README: all listed values are machine-learned estimates of what the stated method would give and should not be cited as calculations or measurements. Some random noise has been added.

The estimated r2SCAN number for the impurity-modified work of separation of Au(111) on OsO2(110) (rutile structure) with C impurities at 2.1e14 cm⁻² trapped beneath the film (remark: not checked against measurements) is 0.4 J/m².
What does estimated r2SCAN give for the minimum segregation energy (interface minus semiconductor interior, at the most favourable site) of substitutional B in the interfacial region of TaNi2Ga/Si(110) (remark: an idealized interface)? -0.6 eV.
If you need the defect-pair binding energy for an interstitial Ni atom and interstitial Ag on neighbouring sites in SiGe, ordered as zinc blende (the real alloy is random) (remark: all defects neutral), estimated HSE06 gives 0.5 eV.
The table lists the estimated HSE06 binding energy (drop in energy from two distant neutral defects to one neutral pair) for one C atom in place of a host Hf atom immediately neighbouring substitutional Pd on the Hf site in HfO2 (Pca21) as 1.0 eV.
Note on the Nb interstitial immediately neighbouring a single As atom replacing C in SiC (P63mc): neutral-pair binding energy with estimated HSE06 is 1.1 eV.
We report the estimated r2SCAN segregation energy (negative when the best interface site is more stable than a site inside the semiconductor) for TiB on Si(110) with B on a host lattice site at the interface (remark: an idealized interface) as -1.5 eV.
The value we adopt for the estimated r2SCAN relaxed work of separation (cost per unit area of detaching the film, with the impurity on the more favourable face) of the W(110)/B-ended ScB2(11-21) (aluminium diboride structure) junction incorporating N impurities at 1.2e15 cm⁻² (remark: not checked against measurements) is about 3.2 J/m2.
For the dopant segregation energy of the WNi4/Si(001) interface with substitutional N on the Si site (remark: an idealized interface), estimated r2SCAN yields about -2.42 eV.
What does estimated r2SCAN+rVV10 give for the film-substrate work of separation (including relaxation, with the impurity remaining on the surface where it is more stable) of a film of Ba(110) on Ni2Si(210) (Co2Si structure) with 5.6e14 atoms/cm² of Cl at the interface (remark: this method has passed no lab check, and failed one on pairs that react)? 2.1 J/m².
Entry for a layer of Cu(111) on a substrate of Sc-ended ScB2(0001) (aluminium diboride structure) with F at an areal density of 10.4 nm^-2 sandwiched between them (remark: not checked against measurements): estimated r2SCAN work of separation after relaxation = about 0.27 J/m2.
With exchange and correlation described by estimated r2SCAN, the solute segregation energy (energy with the dopant at its preferred interface site less that with it in the semiconductor) for substitutional S on the Si site at an interface site in the Lu/Si(111) stack (remark: an idealized interface) is -3.6 eV.
With exchange and correlation described by estimated HSE06, the defect-pair binding energy for As at a site normally held by Al paired with N on the O sublattice at nearest-neighbour distance in θ-Al2O3 (remark: all defects neutral) is 5.4 eV.
For reference, the estimated r2SCAN+rVV10 relaxed interfacial work of separation for MoN-ended MoN(11-20) (δ-MoN structure) covered first with O at 0.56 monolayer coverage and then with Au(111) (remark: this method has passed no lab check, and failed one on pairs that react) is 0.3 J/m².
For one Ta atom in place of a host Al atom adjacent to one Be atom in place of a host Al atom in wurtzite AlN, the neutral binding energy (referenced to the two isolated neutral defects, positive if pairing is favoured) expected from estimated HSE06 is about 4.71 eV.
For interstitial W immediately neighbouring the Cl-on-P substitution in zinc-blende InP, the complex binding energy (sum of the two neutral formation energies minus that of the neutral pair) expected from estimated HSE06 is about 0.6 eV.
Estimated separation energy per unit area (after relaxation, impurity kept on the side that minimizes the energy) for X1 oxyorthosilicate-type La2SiO5(100) covered first with 2.9e14 atoms/cm² of C and then with Co(0001) (remark: this method failed a lab check: a work of adhesion's change between two substrates) (estimated r2SCAN+rVV10): 1.2 J/m².
For the neutral-pair binding energy of the Cr_i defect as a nearest neighbour of one B atom in an interstitial position in InP (F-43m), estimated HSE06 yields about 2.2 eV.
The energy of segregation (dopant at the optimal interface site minus dopant in the semiconductor) that estimated r2SCAN assigns to an interface between VSi2 and Si(110) containing Be on the Si sublattice (remark: an idealized interface) is about -1.63 eV.
